Rough figures, taken from calculations and perturbed at random

Calculations on a nearest-neighbor pair of Zr at a Hf site and C on the O site in o-HfO2 (Pca21) with approximate HSE06 yield a binding energy (positive if they attract) (between neutral defects) of 0.35 eV.
With approximate HSE06, we obtain for one H atom in an interstitial position with the In-on-Zn substitution as its nearest neighbour in wurtzite ZnO a transition level above valence band (+2/0) of 2.57 eV.
Calculations on carbon substituting for oxygen paired with tantalum in place of one hafnium atom in HfZrO4 (Pc) (an ordered alloy) with approximate HSE06 (remark: the host may rearrange around C_O–Ta_Hf(+7); C_O–Ta_Hf(+7) may not be converged) yield a ε(+7/+3) above the valence band maximum of 2.3 eV.
With approximate HSE06, we obtain for a C_Ga substitution next to a V_N vacancy in α-GaN (remark: C_Ga–v_N can rearrange into a lower defect) a binding energy with the Fermi level at the valence band's top of 0.94 eV.
Calculations on the P_C substitutional defect directly beside a single N atom replacing C in 4H-SiC (P63mc) with approximate HSE06 yield a binding energy with the Fermi level at the valence band's top of -0.5 eV.
Calculations on a complex of a vacant Al site and a single Mg atom replacing Al at nearest-neighbour separation in α-Al2O3 with approximate HSE06 (remark: Mg_Al–v_Al can rearrange into a lower defect) yield a -2/-3 thermodynamic level (from VBM) of 1.79 eV.
With approximate HSE06, we obtain for the Ga_Si-Ge_Si complex in alpha-quartz SiO2 (P3221) a binding energy (positive if they attract) (Ga_Si(-1) + Ge_Si(0) → Ga_Si–Ge_Si(-1)) of 0 eV.
Calculations on a nearest-neighbor pair of a V_Al vacancy and a Si_Al substitution in wurtzite AlN with approximate HSE06 (remark: v_Al can rearrange into a lower defect) yield a neutral complex dissociation energy of 4.4 eV.
With approximate HSE06, we obtain for a Ga atom occupying a Si site next to Te substituting for Si in diamond cubic Si a binding energy of the complex formed via Ga_Si(-1) + Te_Si(+2) → Ga_Si–Te_Si(+1) of 1.15 eV.
Calculations on Cl on O's site next to Ga on Zr's site in monoclinic ZrO2 with approximate HSE06 yield a charge-neutral pair binding energy of 5.48 eV.
Calculations on a complex of a C_B substitution and an O_N substitution in bulk hexagonal BN with approximate HSE06 yield a thermodynamic 0/-1 level above the valence band of 4.75 eV.
Calculations on Sn on the Ga sublattice and substitutional Hf on the In site on neighbouring sites in crystalline InGaZnO4, with Ga and Zn ordered in rows with approximate HSE06 (remark: Hf_In–Sn_Ga(+2) can rearrange into a lower defect) yield a binding energy (positive if they attract) (between neutral defects) of -0.16 eV.
With approximate HSE06, we obtain for Ca on La's site next to Ca on La's site in rhombohedral perovskite LaAlO3 a binding energy evaluated at the conduction band's bottom of -0.19 eV.
Calculations on the Ca_Ga-Si_Ga pair in beta-Ga2O3 (C2/m) with approximate HSE06 yield a CBM-referenced depth of ε(+1/0) of 3.53 eV.